Estimated by a model fitted to DFT

- monoclinic HfO2, one Li atom in an interstitial position in the first coordination shell of a single C interstitial: ML-estimated HSE06 binding energy for C_i(0) + Li_i(+1) → C_i–Li_i(+1) 0.37 eV
- 4H-SiC, Sb substituting for C and the Be-on-Si substitution side by side: estimated HSE06 binding energy when E_F lies at the valence band's top 3 eV
- wurtzite GaN, interstitial Cr immediately neighbouring Mn at a site normally held by Ga: ML-estimated HSE06 pair binding energy for a Fermi level at mid-gap 1.91 eV
- diamond cubic Si, 1NN complex of Sb at a site normally held by Si with Pd at a site normally held by Si: ML-estimated HSE06 binding energy (positive if they attract) (Pd_Si(0) + Sb_Si(+1) → Pd_Si–Sb_Si(+1)) 0.23 eV